Machine-learning estimates, not calculations

| compound | case | method | result |
|---|---|---|---|
| zinc-blende GaP | tungsten–copper complex (WGa–CuGa) | ML-hybrid DFT (HSE06) | pairing energy (positive if bound) for Cu_{Ga}′′ + W_{Ga}^{×} ⇌ (Cu_{Ga}–W_{Ga})′′ 0.18 eV |
| alpha-GaN | beryllium–vacancy complex (Be_{i}–V_{Ga}) | ML-hybrid DFT (HSE06) | pairing energy (positive if bound) for V_{Ga}^{×} + Be_{i}^{••} ⇌ (V_{Ga}–Be_{i})^{••} 2.1 eV |